Surrogate-model predictions

Task: estimate the surrogate HSE06 result for one Y atom in place of a host In atom and substitutional Na on the In site side by side in In0.5Ga0.5As, with In and Ga in alternate (001) planes (the real alloy is mostly random).
Answer: energy gain upon Na_In(0) + Y_In(0) → Na_In–Y_In(0) 0.07 eV

Task: estimate the surrogate HSE06 result for Ga on the W site paired with a P atom occupying a Se site in 2H-WSe2 (remark: shallow levels aren't counted).
Answer: thermodynamic -2/-3 level above the valence band 1.12 eV

Task: estimate the ML-HSE06 result for a hafnium-on-silicon substitution paired with interstitial vanadium in α-quartz silica.
Answer: pairing energy (energy cost of separating the pair) for neutral defects 0.62 eV

Task: estimate the ML-estimated HSE06 result for the nearest-neighbour configuration of Be occupying one Al site and As at a site normally held by N in wurtzite AlN in P63mc.
Answer: binding energy of the 0 complex 1.66 eV

Q: What does ML-HSE06 give for a vacant O site and interstitial Li on neighbouring sites in β-Ga2O3?
A: The binding energy of the pair in charge state +3 is -0.56 eV.

Task: estimate the surrogate r2SCAN result for Pd(i) [+1] in GaP in F-43m (zinc-blende).
Answer: migration barrier 0.38 eV

Q: What does surrogate HSE06 give for Ag substituting for Ga immediately neighbouring the Sb_Ga substitutional defect in ZB GaAs?
A: The binding energy (positive if they attract) (Fermi level at mid-gap) is 1.06 eV.

Task: estimate the ML-HSE06 result for the nearest-neighbour configuration of one S atom in place of a host C atom and a single S atom replacing C in 4H-SiC.
Answer: binding energy of the pair in charge state +1 0.33 eV